The following values are all machine-learning estimates of the named functional's results, rather than calculations or measurements. Some random noise has been added.

For substitutional Ga at the Si(001) face beneath a layer of PdGa (remark: an idealized interface), ML-predicted r2SCAN gives the interface segregation energy as -0.9 eV.
Applied to TiN(001) bonded to baddeleyite-type HfO2(111) with Ti at 2.1 atoms per nm² in between (remark: not checked against measurements), ML-predicted r2SCAN gives the relaxed adhesion energy (work per area to split the interface, minimized over which surface keeps the impurity) as 0.8 J/m2.
[ML-predicted HSE06] The binding energy (neutral pair relative to its separate neutral parts, positive if bound) for an interstitial Ni atom paired with La on the Ti sublattice at nearest-neighbour distance in anatase TiO2 is 3.9 eV.
Turning to the Pt_Zn substitutional defect with Co at a site normally held by Zn as its nearest neighbour in ZnO (P63mc), the ML-predicted HSE06 pair dissociation energy (energy needed to split the neutral pair into isolated neutral defects) amounts to 2.2 eV.
[ML-predicted HSE06] The binding energy (cost of moving the two defects far apart, all species neutral) for the nearest-neighbour pair of Ge occupying one Ti site and an interstitial O atom in SrTiO3 is 0.0 eV.
Checked the ML-predicted r2SCAN+rVV10 relaxed work of separation (impurity left on the energetically preferred surface) for Be(0001) bonded to NiSi2(110) (fluorite structure) with Si at 8.6 atoms per nm² in between (remark: this method has passed no lab check, and failed one on pairs that react) and got about 2.0 J/m².
The predicted trapping energy (energy released when the neutral cluster binds one more neutral interstitial) for the complex formed when an interstitial Zr atom joins the vacancy-dopant cluster SeV in germanium, using ML-predicted HSE06, is 2.8 eV.
Turning to the interface between Sn(100) and rock salt-type TiN(001) containing Cl at an areal density of 3.4 nm^-2 (remark: this method has passed no lab check, and failed one on pairs that react), the ML-predicted r2SCAN+rVV10 relaxed separation work (lower of the values for leaving the impurity on the film or on the substrate) amounts to 0.29 J/m².
Turning to substitutional N at the interface that Si(001) forms with HfSn (remark: an idealized interface), the ML-predicted r2SCAN energy of segregation (dopant at the optimal interface site minus dopant in the semiconductor) amounts to -2.9 eV.
For the relaxed work of separation (cost per unit area of detaching the film, with the impurity on the more favourable face) of an overlayer of Mo(110) on Fe2P-type Pd2Si(10-11) with O impurities at 1.2e15 cm⁻² at the buried interface (remark: not checked against measurements), ML-predicted r2SCAN yields 0.7 J/m2.
The ML-predicted r2SCAN result for the work of separation (relaxed separated slabs minus the joined interface, per unit area, with the impurity on its preferred side) of a layer of Au(111) on a substrate of TaSi2(11-21) (C40 structure) with 2.6e14 Al atoms per square centimetre sandwiched between them (remark: not checked against measurements) is 1.8 J/m².
